Values estimated by a neural network for real and hypothetical materials (not first-principles results).

Sn2Ag3Ti3Se5S (Pmma, No. 51) was studied in ML-r²SCAN, where its G-modulus equals 27 GPa.
Within ML-r²SCAN, RhZn16Sn15As24C8 (P1) is found to have a G-modulus of 38 GPa.
Within ML-GGA-PBEsol, Ni2ZnMnCu4O8 (P2/m, No. 10) is found to have a G-modulus of 48 GPa.
Within ML-r2SCAN+rVV10, C15H14O5 (P2_1, No. 4) is found to have a G-modulus of 6 GPa.
Within ML-r²SCAN, RuCo9Ba3 (I4_1/amd, No. 141) is found to have a G-modulus of 21 GPa.
AuMg5Hf2Li8 (I4/mmm, No. 139) was studied in ML-r²SCAN, where its G-modulus equals 19 GPa.
Within ML-r²SCAN, CsSc2ZrAsSn3 (R3m, No. 160) is found to have a G-modulus of 22 GPa.
Ca2GePt (R3m) was studied in ML-r²SCAN, where its G-modulus equals 14 GPa.
Zn2Rh5Cu (I4/mmm, No. 139) was studied in ML-r²SCAN, where its G-modulus equals 88 GPa.
Within ML-r²SCAN, Sn3Ga2Sr3 (Cmcm, No. 63) is found to have a G-modulus of 24 GPa.
Within ML-r²SCAN, ScGaBi2O6 (P1, No. 1) is found to have a G-modulus of 41 GPa.
Hf4CS (P2_1/c, No. 14) was studied in ML-GGA-PBEsol, where its G-modulus equals 90 GPa.
Sn2GeS4 (P2_1/m, No. 11) was studied in ML-r2SCAN+rVV10, where its G-modulus equals 13 GPa.
TaMn2Ti3Si3 (Amm2, No. 38) was studied in ML-r²SCAN, where its G-modulus equals 104 GPa.
Zr15Nb3Ni3Sb7 (P2/m) was studied in ML-r²SCAN, where its G-modulus equals 62 GPa.
Sn4Mn3LaO12 (Im-3, No. 204) was studied in ML-r2SCAN+U, where its G-modulus equals 84 GPa.
Within ML-r2SCAN+rVV10, TiTaBi2 (P4/nmm) is found to have a G-modulus of 22 GPa.
Y6Al2N (Fm-3m) was studied in ML-r²SCAN, where its G-modulus equals 43 GPa.
Re2AuPdC4 (Pmm2, No. 25) was studied in ML-r²SCAN, where its G-modulus equals 150 GPa.
IrTiB4 (P3m1, No. 156) was studied in ML-r²SCAN, where its G-modulus equals 166 GPa.
Within ML-r²SCAN, Cd4CeSr4LiP7 (R3m, No. 160) is found to have a G-modulus of 37 GPa.
BeHf4N6 (Cmcm) was studied in ML-r²SCAN, where its G-modulus equals 124 GPa.
Within ML-r²SCAN, YZn10Si12Ag4Pd (P-4m2, No. 115) is found to have a G-modulus of 38 GPa.
Ba3HoCu2Ge2Au2 (C2/m, No. 12) was studied in ML-r2SCAN+rVV10, where its G-modulus equals 21 GPa.
Within ML-r²SCAN, Zn13In7Pd2Rh10 (Pmn21) is found to have a G-modulus of 52 GPa.
Pt2NiGa (I4/mmm, No. 139) was studied in ML-r²SCAN, where its G-modulus equals 81 GPa.
Within ML-r²SCAN, CuY2SeS3 (P-3m1, No. 164) is found to have a G-modulus of 14 GPa.
Pt2Sn2H (P4/mmm, No. 123) was studied in ML-GGA-PBEsol, where its G-modulus equals 29 GPa.
PdCu2Ga3 (Pmc21) was studied in ML-r²SCAN, where its G-modulus equals 49 GPa.
Within ML-r2SCAN+rVV10, BaZn2O3 (Cmc21) is found to have a G-modulus of 31 GPa.
Within ML-r²SCAN, Li8AlOs4Rh3O24 (P4mm) is found to have a G-modulus of 80 GPa.
ZnPbSb2 (I-42d) was studied in ML-r²SCAN, where its G-modulus equals 19 GPa.